Rough figures, taken from calculations and perturbed at random.

In approximate r2SCAN with HSE06 band edges, the φBn associated with Ni3Si on Si(111), with segregated Ge (remark: this method failed its lab check) is about 0.55 eV.
Next is 1L PbI₂/VTe₂ (remark: this method failed a lab check: a barrier's change between two contacts, against spectra), where approximate r2SCAN+rVV10 with HSE06 band edges puts the φBn at 0.48 eV.
The approximate r2SCAN with HSE06 band edges data give the φBn for AlN(0001) covered by LaIr₅ (remark: this method failed its lab check) as 3.1 eV.
Approximate r2SCAN with HSE06 band edges | ZnS(001) covered by CoSi₂ (remark: this method failed a lab check: a barrier's change between two contacts on one III–V crystal; this method failed a lab check: a barrier's change between two nitrides or other such compounds on Si or Ge) | φBn | 2.06 eV
Evaluating the φBn for 4H-SiC(000-1) covered by LaSe (remark: this method failed its lab check) with approximate r2SCAN with HSE06 band edges gives about 2.29 eV.
For the corundum-type Al₂O₃(11−20)/NiAl(110) interface, approximate r2SCAN+rVV10 with HSE06 band edges gives the φBn as about 3.39 eV.
The approximate r2SCAN+rVV10 with HSE06 band edges φBn for a hexagonal NdGa₂(10-11) contact to cubic BAs(110) (remark: this method failed a lab check: a barrier's change between two metals on one substrate; 4f levels left out) is about 1.03 eV.
Result for Ge(110) covered by ZrVSi (remark: this method failed its lab check), approximate r2SCAN with HSE06 band edges level, φBn: about 0.72 eV.
